Predictions of a model fitted to DFT for known or invented materials (not calculations):

| Compound | Symmetry | Case | Functional | Remark | Result |
|---|---|---|---|---|---|
| triclinic Nb3V12FeMo9Ir3 | P-1 | - | ML-DFT-r2SCAN | - | interband ε2 (1.25 eV) 50.2 |
| tetragonal C24H20AlCl4Ta | I-4 | - | ML-r2SCAN+rVV10 | - | elastic constant (C44) 5.2 GPa |
| Ba2NiSi2O7 | P-3m1 | at 300 K | ML-DFT-r2SCAN | - | lattice thermal conductivity (c) 3.37 W/(m K) |
| cubic BaLaMnTaO6 | P-43m | - | ML-r2SCAN+U and HSE06 | - | largest clamped film e31f 0.60 C/m² |
| triclinic HgSnSb2O7 | P-1 | at 300 K | ML-r2SCAN+U | - | frequency below which heat is carried (50%) 55.4 cm-1 |
| hexagonal yttrium molybdenum germanide YMo2Ge6 | P6/mmm | - | ML-DFT-r2SCAN | - | Poisson ratio 0.237 |
| monoclinic RbVSI4 | C2 | - | ML-r2SCAN+rVV10 | - | distance to the next conduction band 0.64 eV |
| triclinic C7H12GdBrN2O7S | P-1 | - | ML-r2SCAN+rVV10 | - | predicted least direct gap 3.40 eV |
| triclinic La3MnWO6S3 | P-1 | - | ML-DFT-r2SCAN | - | hole mass (along c) 3.3 m_e |
| monoclinic Sc6C2GeO3 | C2/m | - | ML-DFT-r2SCAN | - | elastic constant (C13) 77 GPa |
| In4Sb5 | C2/m | - | ML-r2SCAN+rVV10 | - | reflectance (633 nm) 73.4 % |
| hexagonal rubidium iron bromide Rb3Fe2Br9 | P63/mmc | at 300 K | ML-r2SCAN+U+rVV10 | - | lattice thermal conductivity in 100 nm grains 0.351 W/(m K) |
| monoclinic C4Li10ClSeO3 | P21 | - | ML-r2SCAN+rVV10 | - | gap slope with pressure -8 meV/GPa |
| tetragonal copper germanide Cu2Ge | P4/nmm | - | ML-DFT-r2SCAN | - | reflectance (450 nm) 49.4 % |
| monoclinic La3BiPS | P21/m | - | ML-r2SCAN+rVV10 | - | absorption of a small sphere in water (700 to 1350 nm) 7.97 μm²/μm³ |
| MnAlSiO5 | Cccm | - | ML-DFT-r2SCAN | - | distance to the next conduction band 0.20 eV |
| tetragonal Sc-Co-Ni compound ScCoNi2 | P4/mmm | - | ML-DFT-r2SCAN | - | volume 12.6 Å³ per atom |
| Cs3BiO3 | P213 | - | ML-r2SCAN+rVV10 and r2SCAN | - | strongest infrared line's intensity 1169 km/mol |
| tetragonal TaMoTe3I | I4/m | - | ML-r2SCAN+rVV10 | - | predicted least direct gap with spin-orbit coupling 0.60 eV |
| cubic Mn-Cu compound MnCu7 | Fm-3m | - | ML-DFT-r2SCAN | - | unscreened plasma energy of free electrons 5.72 eV |
| BaCrF7 | P21/m | - | ML-r2SCAN+U shifted to the HSE06 gap | - | efficiency of an ideal solar cell 0.5 μm thick by direct absorption 7.1 % |
| Ca4TaNi2As3O16 | P21 | - | ML-r2SCAN+U | - | lead of parallel spins over the best other order -3 meV per magnetic atom |
| FNi2Ga9 | P6/mmm | - | ML-DFT-r2SCAN | - | permittivity at 633 nm (ε2) 34.4 |
| triclinic Mo2MnGeO6 | P-1 | - | ML-r2SCAN+U | - | density 5.94 g/cm³ |
| tetragonal Ca-Zn-Pt-Ga compound Ca2Zn3PtGa4 | P-4m2 | - | ML-DFT-r2SCAN | - | sunlight absorbed by an opaque piece 30.5 % |
| K2LiYbF6 | Fm-3m | - | ML-r2SCAN+U shifted to the HSE06 gap | - | onset of direct absorption at 1 per μm 7.50 eV |
| triclinic Se2S | P1 | - | ML-r2SCAN+rVV10 and r2SCAN | - | largest clamped film e31f 0.130 C/m² |
| Pm-3m RbCaF3(110) on Pnma Sb2S3(100) | - | - | ML-r2SCAN+rVV10 | - | interface dipole -0.30 eV |
| amorphous Ti0.76Nb0.24O2.12 | - | - | ML-r2SCAN+rVV10 | a learned potential made the glass | mean coordination of the cations 5.65 |
| tetragonal La-Pt-Al-Sc compound La2Pt4Al3Sc | P-4m2 | - | ML-DFT-r2SCAN | - | cohesive energy with spin-orbit coupling 5.47 eV/atom |
| BaSr2V2O8 | R-3 | - | ML-DFT-r2SCAN | - | elastic constant (C33) 142 GPa |
| orthorhombic Ba24Mn7SbO40 | Imm2 | - | ML-r2SCAN+U | - | vibrational free energy (600 K) -110 meV/atom |